Approximate values from a learned model (not calculations).

Calculations on Lu0.82La0.18Ox glass with ML-r²SCAN with HSE06's shift (remark: a learned potential made the glass; this method failed a lab check) yield a predicted optical gap E_opt from Tauc extrapolation of 5.06 eV. With ML-r²SCAN with HSE06's shift, we obtain for La0.57Te0.43O1.71 glass (remark: a learned potential made the glass; this method failed a lab check) a predicted optical gap E_opt from Tauc extrapolation of 3.81 eV. Calculations on Zn0.54Zr0.46O1.46 glass with ML-r²SCAN with HSE06's shift (remark: a learned potential made the glass; this method failed a lab check) yield a predicted optical gap E_opt from Tauc extrapolation of 4.43 eV. With ML-r²SCAN with HSE06's shift, we obtain for amorphous Ta57Al32Ti11 oxide (remark: a learned potential made the glass; this method failed a lab check) a predicted optical gap E_opt from Tauc extrapolation of 4.53 eV. Calculations on hafnium strontium oxynitride glass (Hf0.91Sr0.09O0.975N0.623) with ML-r²SCAN with HSE06's shift (remark: a learned potential made the glass; this method failed a lab check) yield a predicted optical gap E_opt from Tauc extrapolation of 3.44 eV. Calculations on amorphous Al55Hf45 oxynitride with 6% N with ML-r²SCAN with HSE06's shift (remark: a learned potential made the glass; this method failed a lab check) yield a predicted optical gap E_opt from Tauc extrapolation of 5.02 eV. With ML-r²SCAN with HSE06's shift, we obtain for Si0.43P0.3K0.27O1.75 glass (remark: a learned potential made the glass; this method failed a lab check) a predicted optical gap E_opt from Tauc extrapolation of 6.88 eV. Calculations on amorphous Si58La36B6 oxide with ML-r²SCAN with HSE06's shift (remark: a learned potential made the glass; this method failed a lab check) yield a predicted optical gap E_opt from Tauc extrapolation of 6.48 eV. Calculations on Te0.88Mg0.12O1.88 glass with ML-r²SCAN with HSE06's shift (remark: a learned potential made the glass; this method failed a lab check) yield a predicted optical gap E_opt from Tauc extrapolation of 3.61 eV. With ML-r²SCAN with HSE06's shift, we obtain for amorphous Sb52B31Li17 oxide (remark: a learned potential made the glass; this method failed a lab check) a predicted optical gap E_opt from Tauc extrapolation of 3.58 eV. Calculations on magnesium silicon boron oxynitride glass (Mg0.55Si0.38B0.07O1.119N0.197) with ML-r²SCAN with HSE06's shift (remark: a learned potential made the glass; this method failed a lab check) yield a predicted optical gap E_opt from Tauc extrapolation of 5.21 eV. Calculations on amorphous Ni81Si19 oxide with ML-r²SCAN with HSE06's shift (remark: a learned potential made the glass; this method failed a lab check) yield a predicted optical gap E_opt from Tauc extrapolation of 4.25 eV.